ML estimates for real and hypothetical materials.

crystal  symmetry  system  functional  E_vac − E_VBM [eV]
CuNbF8  P2/c  (110) surface  ML-r²SCAN  9.96
SrAgCrTe₃  P2₁/m, No. 11  (110) surface plane  ML-r2SCAN+rVV10  4.38